Formula  Symmetry  Case  Functional  Remark  Result
BaZn2GaSi  I4mm  -  ML-r²SCAN  -  transverse contraction ratio 0.215
K9Li11MgAs8  P4/n  -  ML-HSE06  -  optical birefringence 0.045
SrMgTiAgSnPt2  P-6m2  -  ML-r²SCAN  -  R(550 nm) 49.4 %
La2O3  Ia-3  Al on La's site  ML-HSE06  further charges may be stable  E_CBM - E(0/-) 0.33 eV